Properties predicted by machine learning (not simulated directly).

When monoclinic Ni3Sn4(100) on trigonal BaMg2Sb2(0001) is calculated with ML-r²SCAN+rVV10, the smallest cross-interface atomic separation is 2.5 angstrom.
We ran ML-r²SCAN+rVV10 on rhombohedral YOF(0001) on mullite-type Bi2Al4O9(100) and found that its smallest cross-interface atomic separation is 2.6 angstrom.
When tetragonal AlGaAs2(100) [zincblende (110)] on orthorhombic CaSO4(001) is calculated with ML-r²SCAN+rVV10, the smallest cross-interface atomic separation is 2.0 angstrom.
When cubic Si(100) on cubic K2O(111) is calculated with ML-r²SCAN+rVV10, the smallest cross-interface atomic separation is 3.3 angstrom.
When P63/mmc Mg(0001) on Pnma Ni2Si(001) is calculated with ML-r²SCAN+rVV10, the smallest cross-interface atomic separation is 2.5 angstrom.
We ran ML-r²SCAN+rVV10 on monoclinic ZnSiO3(010) on cubic ZnAl2O4(100) and found that its smallest cross-interface atomic separation is 1.8 angstrom.
When matlockite-type BaHCl(001) on orthorhombic GeAsSe(001) is calculated with ML-r²SCAN+rVV10, the smallest cross-interface atomic separation is 3.4 angstrom.
We ran ML-r²SCAN+rVV10 on delafossite PtCoO2(0001) on orthorhombic Sc2Te3(001) and found that its smallest cross-interface atomic separation is 2.5 angstrom.